| compound | theory | Schottky barrier Φ_n [eV] |
|---|---|---|
| Ni(111)/HfGeO4(112) | ML-r2SCAN+rVV10 with HSE06 band edges | 2.89 |
| Mo(110)/PbWO4(101) | ML-r2SCAN+rVV10 with HSE06 band edges | 1.41 |
| Pt(111) on Ca-ended CaTiO3(010) (orthorhombic perovskite structure) | ML-r2SCAN+rVV10 with HSE06 band edges | 1.74 |
| Zn(0001) on Sr-ended SrZrO3(101) (orthorhombic perovskite structure) | ML-r2SCAN+rVV10 with HSE06 band edges | 1.76 |
| CoAl(110)/La-terminated La2SiO5(010) | ML-r2SCAN+rVV10 with HSE06 band edges | 2.35 |
| CuPd(110)/zinc blende-structured SiC(110) | ML-r2SCAN+rVV10 with HSE06 band edges | 0.79 |
| Tl(0001)/zinc blende-structured BN(110) | ML-r2SCAN+rVV10 with HSE06 band edges | 1.74 |
| K(110) on KCl(110) (rock salt structure) | ML-r2SCAN+rVV10 with HSE06 band edges | 0.91 |
| Na(110)/Mg-terminated KMgF3(001) | ML-r2SCAN+rVV10 with HSE06 band edges | 2.29 |
| Rh(111)/K-terminated KMgF3(001) | ML-r2SCAN+rVV10 with HSE06 band edges | 5.82 |
| V(110) on Ga2O3(010) (β-gallia structure) | ML-r2SCAN+rVV10 with HSE06 band edges | 0.40 |
| Ga(010)/TiO2-terminated SrTiO3(001) | ML-r2SCAN+rVV10 with HSE06 band edges | 0.23 |
| Zr(0001)/YPO4(100) | ML-r2SCAN+rVV10 with HSE06 band edges | 2.86 |
| NiAl(110) on TiO2(101) (rutile structure) | ML-r2SCAN+rVV10 with HSE06 band edges | 0.39 |
| Bi(0001)/PbF2(110) | ML-r2SCAN+rVV10 with HSE06 band edges | 2.53 |
| Na(110)/BP(110) | ML-r2SCAN+rVV10 with HSE06 band edges | 1.02 |